According to ML-PBEsol + SOC, AlZn3In2Ru [P4mm] has a resistivity ρ at 300 K of 21 μΩ cm.

At the ML-r2SCAN+rVV10 with HSE06 band edges level, Fm-3m Ir2P(110) on Pbca ZnSb(100) (remark: this method failed a lab check) shows an electron Schottky barrier of 0.6 eV.

At the ML-r²SCAN level, V_Po[0] in Ag16Cu8P8PoS31 [P1] (polonium-rich environment) shows a formation enthalpy of 0.6 eV.

According to ML-r²SCAN, Ta2TiZn6Cr5Ga2 [R-3m] has a modulus of elasticity in shear of 78 GPa.

At the ML-r²SCAN level, largely disordered NiZr on a-ZrO2 (remark: a learned potential made the glass; this method failed a lab check) shows an effective metal work function of 3.6 eV.

At the ML-RPBE level, a (001)-oriented surface of Ti2TaPd [P4/mmm] shows an Ead of S using RPBE of -3.5 eV.

According to ML-r²SCAN, the (010) surface of La4Ni3Ag [Pmm2] has a surface energy γ of 0.8 J m⁻².

According to ML-r2SCAN+rVV10, a film of Zn(0001) on B-terminated Mo2B(001) (remark: this method failed a lab check) has an interfacial cleavage energy of 2.2 J m⁻².

According to ML-r2SCAN+U, Vac_Mo[0] in V6Ni2MoO18 [P4mm] (molybdenum-rich environment) has a formation enthalpy of 5.3 eV.

According to ML-HSE06 + SOC, the GaAs/Si heterojunction, (001) orientation, at the in-plane lattice constant of InP (remark: this method failed a lab check) has a ΔEv (first layer relative to the second layer) of 0.1 eV.

According to ML-r2SCAN+rVV10, Cs2H2Cl3F [Fmm2] has a conduction-band effective mass of 0.5 m₀.

At the ML-r2SCAN+rVV10 level, Pt(111) on MoN-ended MoN(11−20) (δ-MoN structure) (remark: this method failed a lab check) shows an interfacial cleavage energy of 3.8 J m⁻².

According to ML-HSE, Ca2W6S11 [R-3c] has a predicted band-gap energy of 1.9 eV.

At the ML model of a dielectric-dependent hybrid + SOC level, the KNbO3/AgNbO3 heterojunction, (001) orientation, at the in-plane lattice constant of LaAl0.25Sc0.75O3 (remark: this method failed a lab check) shows a ΔEc (second layer relative to the first layer) of 0.0 eV.

At the ML-r2SCAN+rVV10 level, Cs2TlBr5 [Pnma] shows a conduction-band effective mass of 0.6 m₀.

According to ML-r²SCAN, a neutral Mo vacancy in YbMo2Al4 [I4/mmm] (Mo-rich) has a formation enthalpy of 2.3 eV.